crystal	symmetry	functional	density [g/cc]
triclinic Sc23Ni12As12Ir3Pt14	P1	ML-DFT-r2SCAN	9.3
K3NiV2F9	P-3m1	ML-r2SCAN+U	3.67